Estimated by a model fitted to DFT

{"formula": "alpha-quartz SiO2", "sg": "P3221, no. 154", "case": "P replacing O neighboring Na replacing Si", "xc": "ML-predicted HSE", "remark": "shallow levels aren't counted", "transition level below conduction band (+1/0) [eV]": 4.92}